# ML estimates for possibly hypothetical materials

Calculations on C19H14BrNO5 (space group P21, No. 4) with ML-HSE06 yield an electronic permittivity of 2.92. Calculations on As2Se2S (space group R-3m, No. 166) with ML-r2SCAN yield an electronic permittivity by r2SCAN of 25.9.